Machine-learning estimates, not calculations

* film of RuAl(110) on cubic CdSe(100): estimated r2SCAN+rVV10 (remark: this method failed a lab check: work of separation) interface separation energy 1.78 J/m^2
* film of AuSn(10-10) on PdGe(111): estimated r2SCAN+rVV10 interface separation energy 1.86 J/m^2
* film of Fe3Al(100) on WSe2(0001): estimated r2SCAN+rVV10 (remark: this method failed a lab check: work of separation) interface separation energy 1.2 J/m^2
* film of HoMg(100) on Tm2O2S(0001): estimated r2SCAN+rVV10 (remark: this method failed a lab check: work of separation) interface separation energy 2.32 J/m^2